# Machine-learning estimates for possibly hypothetical materials (not first-principles results)

## tetragonal La2GaTaO4N2 in I4/mmm
ML-HSE06 results
predicted bandgap energy: 2.34 eV

## monoclinic Fe7O7(OH)5 in Cm
ML-HSE06 results
predicted bandgap energy: 1.44 eV

## triclinic C30H22Cl2N2O4Pt in P-1
ML-HSE06 results
predicted bandgap energy: 2.91 eV

## monoclinic Sc11CrW12O48 in P2/m
ML-HSE06 results
predicted bandgap energy: 1.27 eV

## tetragonal CaZnSi2As4 in I-4
an ML model of an optimally tuned hybrid with spin-orbit coupling results
predicted bandgap energy: 1.47 eV

## rhombohedral NiTeSe2 in R-3m
ML-HSE06 results
predicted bandgap energy: 0.00 eV

## monoclinic Hf2GeSiO8 in C2/m
ML-GW (G0W0 from r²SCAN) results
predicted bandgap energy: 6.52 eV

## hexagonal YScZrPbB3N in P-6m2
ML-HSE06 results
predicted bandgap energy: 0.00 eV